Estimates, from a fitted model

For each compound: ML-estimated ionization energy [eV]; ML-estimated modulus of compression [GPa]
Sn0.6Pb0.4Cl2 = 6.94, 30.2
Ag2HBr3 = 7.01, 22.2
SrSb4TeS6 = 5.44, 33.4
CH6NTiCl3 = 6.96, 11.9
Tl3I5O16 = 7.51, 25.4
CH5N2InBr3 = 6.49, 11.6
Cl2Se5 = 6.30, 12.3
SnH5CN2Cl3 = 6.83, 11.2
ordered SnSe0.5S0.5 = 4.91, 36.6
copper metastannate = 7.27, 90
FeI3 = 6.15, 12.8
BaCuOF (#129) = 3.93, 67
As4Ge3 = 5.40, 46.7
BaSrSeF = 3.95, 47.2
GaSeF = 6.62, 40.8